{"formula": "trigonal NaCaRhCl6", "sg": "P-31c", "xc": "ML-r2SCAN+rVV10", "mh [mₑ]": 7}
{"formula": "Zn2AuO3", "sg": "C2/m", "xc": "ML-DFT (r2SCAN)", "mh [mₑ]": 1.0}
{"formula": "triclinic CsSnS3", "sg": "P-1", "xc": "ML-r2SCAN+rVV10", "mh [mₑ]": 2.6}
{"formula": "LuY(BO3)2", "sg": "P-1", "xc": "ML-DFT (r2SCAN)", "mh [mₑ]": 2.6}